Ca1 N1 Pd1 Rh2 (space group P4/mmm, No. 123) was studied in ML-r²SCAN, where its intraband plasma frequency equals 4.22 eV.
Cu6 In6 La1 (space group Immm, No. 71) was studied in ML-r²SCAN, where its intraband plasma frequency equals 4.97 eV.
Within ML-r²SCAN, Ge2 Pd3 Y1 (space group C2/m, No. 12) is found to have an intraband plasma frequency of 2.94 eV.
B1 Fe4 Sc1 (space group P6/mmm, No. 191) was studied in ML-r²SCAN, where its intraband plasma frequency equals 3.57 eV.
Within ML-r²SCAN, Au2 Sn1 Zr1 (space group I4$_{1}$/amd, No. 141) is found to have an intraband plasma frequency of 3.88 eV.
Nb2Pd8Ge (space group Immm) was studied in ML-r²SCAN, where its intraband plasma frequency equals 3.08 eV.
Rh1 Sr8 Zn2 (space group C2/m, No. 12) was studied in ML-r2SCAN+rVV10, where its intraband plasma frequency equals 2.05 eV.
Cu4 Ir1 Pt3 (space group Immm, No. 71) was studied in ML-r²SCAN, where its intraband plasma frequency equals 4.59 eV.
Y15Mg23Rh3C13 (space group P1) was studied in ML-r²SCAN, where its intraband plasma frequency equals 1.83 eV.
Within ML-r²SCAN, C3 Nb4 Si3 Y2 (space group C2/c, No. 15) is found to have an intraband plasma frequency of 2.78 eV.
Co4 Ga3 Sn1 (space group Im$\bar{3}$m, No. 229) was studied in ML-r2SCAN+rVV10, where its intraband plasma frequency equals 4.42 eV.
Within ML-r²SCAN, hollandite KV$_{4}$O$_{8}$ is found to have an intraband plasma frequency of 0.98 eV.
Nb4Co2Si5 (space group Ibam) was studied in ML-r²SCAN, where its intraband plasma frequency equals 2.03 eV.
Ag6 Cu3 Sr1 (space group P1, No. 1) was studied in ML-r²SCAN, where its intraband plasma frequency equals 4.96 eV.
Within ML-r2SCAN+rVV10, Ca7 Ni2 P2 Zr1 (space group P3m1, No. 156) is found to have an intraband plasma frequency of 1.89 eV.
Fe4 Si2 Y1 (space group Pnnm, No. 58) was studied in ML-r²SCAN, where its intraband plasma frequency equals 2.98 eV.
Within ML-r²SCAN, Ge3 N11 Na3 Ta3 Zr7 (space group P4/mmm, No. 123) is found to have an intraband plasma frequency of 3.82 eV.
Within ML-r²SCAN, Mg1 Nb1 P2 Pd2 (space group P3, No. 143) is found to have an intraband plasma frequency of 2.17 eV.
O12 V1 Y6 (space group R$\bar{3}$, No. 148) was studied in ML-r²SCAN, where its intraband plasma frequency equals 0.77 eV.
Within ML-r²SCAN, Ga1 Ru1 Ti4 (space group I4/m, No. 87) is found to have an intraband plasma frequency of 2.56 eV.
Within ML-r²SCAN, Mn1 P2 Pd1 Ti4 (space group Pm, No. 6) is found to have an intraband plasma frequency of 2.19 eV.
Cu1 Pt1 Rh1 Zr1 (space group I$\bar{4}$m2, No. 119) was studied in ML-r²SCAN, where its intraband plasma frequency equals 4.84 eV.
Within ML-r²SCAN, La1 Sb1 Se2 (space group Aea2, No. 41) is found to have an intraband plasma frequency of 2.41 eV.
Within ML-r²SCAN, Ir4 Ta3 Ti1 (space group P4/mmm, No. 123) is found to have an intraband plasma frequency of 6.43 eV.
Cu5 Ge3 La2 (space group P4mm, No. 99) was studied in ML-r²SCAN, where its intraband plasma frequency equals 3.90 eV.
Cr1 Sc8 (space group I4/mmm, No. 139) was studied in ML-r²SCAN, where its intraband plasma frequency equals 2.03 eV.
Within ML-r2SCAN+rVV10, Bi2 O5 Ta1 (space group P2/c, No. 13) is found to have an intraband plasma frequency of 2.81 eV.
HfZrRuRh (space group P-42m) was studied in ML-r²SCAN, where its intraband plasma frequency equals 5.20 eV.
Pd1 Pt2 S4 (space group C2/m, No. 12) was studied in ML-r²SCAN, where its intraband plasma frequency equals 2.13 eV.
Within ML-r²SCAN, Ge2 Mo1 Nb2 (space group P4/mbm, No. 127) is found to have an intraband plasma frequency of 3.53 eV.
Within ML-r²SCAN, Ca2 Co3 Ga5 (space group Ibam, No. 72) is found to have an intraband plasma frequency of 2.05 eV.
Within ML-r²SCAN, Au1 In4 La1 (space group Cmcm, No. 63) is found to have an intraband plasma frequency of 4.01 eV.